# Properties predicted by machine learning

1. Ta (Im-3m), single manganese impurity atom: ML-r2SCAN heat of solution ΔH_sol from the pure element 0.27 eV